Surrogate-model predictions

With ML-estimated r2SCAN+rVV10, we obtain for a Ti₂GaC(0001)/Mo₂B(001) stack a work of separation of 4.9 J/m².
With ML-estimated r2SCAN+rVV10, we obtain for I4/mcm Nb5Si3(100) on Fm-3m NdTe(100) a work of separation of 2.03 J/m².
Calculations on C2/m CoGe(100) on P-3m1 Tm2O2S(0001) with ML-estimated r2SCAN+rVV10 (remark: this method failed a lab check: work of separation) yield a work of separation of 1.28 J/m².
Calculations on Fm-3m Au(111) on P4/mmm PdHg(101) with ML-estimated r2SCAN+rVV10 yield a work of separation of 2.3 J/m².
Calculations on an YGa₂(112̄0)/Ag(111) stack with ML-estimated r2SCAN+rVV10 yield a work of separation of 1.97 J/m².
Calculations on a Ti₂AlN(0001)/Pd₇Se₂(001) stack with ML-estimated r2SCAN+rVV10 yield a work of separation of 4.52 J/m².
With ML-estimated r2SCAN+rVV10, we obtain for a BiFeO₃(112̄0)/cubic GaN(110) stack a work of separation of 2.23 J/m².
With ML-estimated r2SCAN+rVV10, we obtain for a Ti₃AlC₂(0001)/CdZnTe₂(100) [zincblende (110)] stack (remark: this method failed a lab check: work of separation) a work of separation of 2.3 J/m².